FePd6Ga4 (P-6m2)
functional: ML-r2SCAN+rVV10
bulk modulus K: 169 GPa

monoclinic Y2S3O9 (P2/m)
functional: ML-r²SCAN
bulk modulus K: 53 GPa